- interface of β-Al1.5In0.25Ga0.25O3 with β-Al0.75In0.25GaO3, (010) orientation, at the in-plane lattice constant of β-AlGaO3: an ML model of a dielectric-dependent hybrid + spin-orbit coupling (remark: this method failed a lab check) electron barrier from the first layer into the second -0.48 eV
- Zn2SrCuO2Te2 (P3m1, no. 156): ML-r²SCAN shear modulus 23.0 GPa
- Ba/InGaP2(001) interface: ML-r²SCAN interface energy -2.19 J/m²
- ScSr4B3O10 (P1, no. 1): ML-r²SCAN electron effective mass 1.54 m_e
- fcc copper, single hafnium impurity atom: ML-r²SCAN heat of solution from its element 0.60 eV
- HfGe (Pnma, no. 62), neutral hafnium-site vacancy (VHf), Hf-rich conditions: ML-r²SCAN formation energy 2.64 eV
- Ni(001)/MgO(001) (rock salt structure) interface: ML-r²SCAN+rVV10 with HSE06 band edges electron barrier 3.38 eV
- VN/O-terminated diamond(001) interface: ML-r²SCAN interface energy -3.54 J/m²
- Zr(0001)/Y2SiO5(001) (X2 oxyorthosilicate structure) interface: ML-r²SCAN+rVV10 with HSE06 band edges electron barrier 2.16 eV
- Mo2CdNa4P6 (C2, no. 5), temperature: 300: ML-r²SCAN mean lattice thermal conductivity with one isotope of each element at 300 K by the Boltzmann equation in r2SCAN 1.42 W/(m K)
- TaKSb2O6 (Pa-3, no. 205): ML-HSE estimated band gap 3.96 eV
- ML PtSe2 on a VN(100) electrode: ML-r²SCAN+rVV10 with HSE06 band edges (remark: this method failed a lab check) electron barrier 0.52 eV
- amorphous Hf0.8Nb0.2O1.8N0.2 on GaN: ML-r²SCAN with hybrid band edges (remark: a learned potential made the glass; this method failed a lab check) electron barrier 1.06 eV
- Ga2MgBa2 (C2/m, no. 12), (0 0 1) facet: ML-RPBE adsorption energy of H by RPBE -0.35 eV
- tetragonal BaHfN2(001)/tetragonal Si3Ge(110) [diamond structure (100)] heterointerface: ML-r²SCAN+rVV10 with HSE06 band edges valence offset (film less substrate) -0.88 eV
- Mg(0001)/YAlO3(100) (orthorhombic perovskite structure) interface: ML-r²SCAN+rVV10 with HSE06 band edges electron barrier 2.41 eV
- SrBaOTe (Cmcm, no. 63), neutral oxygen-site vacancy (VO), O-rich conditions: ML-r²SCAN formation energy 6.16 eV
- FeNF7 (Cmme): ML-r²SCAN+rVV10 shear modulus 9.6 GPa
- V2BaF12 (P-1, no. 2): ML-r²SCAN+U+rVV10 shear modulus 14.0 GPa
- interface of K0.5Na0.5Ta0.25Nb0.75O3 with Ba0.5Pb0.5Sn0.25Ti0.75O3, (001) orientation, at the in-plane lattice constant of AgTaO3: an ML model of a dielectric-dependent hybrid + spin-orbit coupling (remark: this method failed a lab check) hole barrier from the first layer into the second -0.76 eV
- V2PdRa2O8 (C2/m, no. 12), (3 1 -1) facet: ML-r²SCAN ionization potential 5.40 eV
- Mn2CrO6 (C2/m, no. 12), T = 300 K: ML-r²SCAN+U+rVV10 isotopically pure lattice thermal conductivity 46 W/(m K)
- C3N3I3 (C2/c, no. 15), (0 0 1) facet: ML-r²SCAN+D4 ionization potential 6.53 eV
- Au2Rh2V (I4/mmm, no. 139): ML-r²SCAN plasma frequency 4.59 eV